Surrogate-model predictions

Crystal, Theory, Remark, Separation work [J/m²]
P6/mmm YCu5(10-10) on P42/mnm TaO2(100), surrogate r²SCAN+rVV10, -, 2.1
F-43m NiMnSb(100) on I4/mmm SnF4(001), surrogate r²SCAN+rVV10, this method failed a lab check: work of separation, 1.5
ScGe2(010) on top of TbMg(110), surrogate r²SCAN+rVV10, -, 2.3
I4/m Ti5Se4(100) on P6/mmm TaB2(10-11), surrogate r²SCAN+rVV10, -, 0.9
BaSnO3(110) on top of Mg2Sn(110), surrogate r²SCAN+rVV10, -, 1.9
BiGaO3(001) on top of NiSi3P4(100), surrogate r²SCAN+rVV10, -, 1.1
Ni3Sn4(001) on top of Ti2O(01-11), surrogate r²SCAN+rVV10, -, 2.7
Ta2Si(101) on top of PtTe(0001), surrogate r²SCAN+rVV10, -, 1.6